Values estimated by a neural network for materials that may not exist (not first-principles results)

We ran ML-r2SCAN+rVV10 with HSE06 band edges on MoSSe monolayer (S side down) supported on VSe$_2$ (remark: this method failed a lab check) and found that its Schottky barrier to the conduction band is 0.77 eV.
When SnO monolayer supported on Zn(0001) is calculated with ML-r2SCAN+rVV10 with HSE06 band edges (remark: this method failed a lab check), the Schottky barrier to the conduction band is 1.63 eV.
When ZrS$_3$ monolayer supported on Ti(0001) is calculated with ML-r2SCAN+rVV10 with HSE06 band edges (remark: this method failed a lab check), the Schottky barrier to the conduction band is 0.06 eV.
When MoSi$_2$N$_4$ monolayer supported on Sn(100) is calculated with ML-r2SCAN+rVV10 with HSE06 band edges (remark: this method failed a lab check), the Schottky barrier to the conduction band is 0.44 eV.
We ran ML-r2SCAN+rVV10 with HSE06 band edges on MoTe$_2$ monolayer supported on Pt(100) (remark: this method failed a lab check) and found that its Schottky barrier to the conduction band is 0.82 eV.
We ran ML-r2SCAN+rVV10 with HSE06 band edges on arsenene monolayer supported on Nb(110) (remark: this method failed a lab check) and found that its Schottky barrier to the conduction band is 0.86 eV.
When Bi$_2$Se$_3$ monolayer supported on Zr(0001) is calculated with ML-r2SCAN+rVV10 with HSE06 band edges (remark: this method failed a lab check), the Schottky barrier to the conduction band is -0.47 eV.
When ZrSe$_2$ monolayer supported on Cu(110) is calculated with ML-r2SCAN+rVV10 with HSE06 band edges (remark: this method failed a lab check), the Schottky barrier to the conduction band is 0.24 eV.
We ran ML-r2SCAN+rVV10 with HSE06 band edges on WSi$_2$N$_4$ monolayer supported on Au(110) (remark: this method failed a lab check) and found that its Schottky barrier to the conduction band is 1.26 eV.
When ZrSe$_2$ monolayer supported on Ir(111) is calculated with ML-r2SCAN+rVV10 with HSE06 band edges (remark: this method failed a lab check), the Schottky barrier to the conduction band is 0.47 eV.
We ran ML-r2SCAN+rVV10 with HSE06 band edges on MoSi$_2$N$_4$ monolayer supported on As(01$\bar{1}$2) (remark: this method failed a lab check) and found that its Schottky barrier to the conduction band is 0.78 eV.
When monolayer MoSSe (S side down) on Ti3C2Cl2 is calculated with ML-r2SCAN+rVV10 with HSE06 band edges (remark: this method failed a lab check), the Schottky barrier to the conduction band is 0.31 eV.
When PdS$_2$ monolayer supported on NbN(100) is calculated with ML-r2SCAN+rVV10 with HSE06 band edges (remark: this method failed a lab check), the Schottky barrier to the conduction band is 0.80 eV.
When PtTe$_2$ monolayer supported on Nb$_2$CS$_2$ is calculated with ML-r2SCAN+rVV10 with HSE06 band edges (remark: this method failed a lab check), the Schottky barrier to the conduction band is 1.02 eV.
We ran ML-r2SCAN+rVV10 with HSE06 band edges on α-In$_2$Se$_3$ monolayer (tetrahedral In down) supported on Mg(10$\bar{1}$0) (remark: this method failed a lab check) and found that its Schottky barrier to the conduction band is 0.01 eV.
When monolayer ZrSe2 on Ti(10-11) is calculated with ML-r2SCAN+rVV10 with HSE06 band edges (remark: this method failed a lab check), the Schottky barrier to the conduction band is 0.41 eV.